Surrogate-model predictions

ML-HSE06 predicts that an In-for-Al substitution paired with a Te-for-N substitution (In_{Al}–Te_{N}) in aluminum nitride AlN has a binding energy (positive if they attract) (In_Al(0) + Te_N(+3) → In_Al–Te_N(+3)) of 0.28 eV.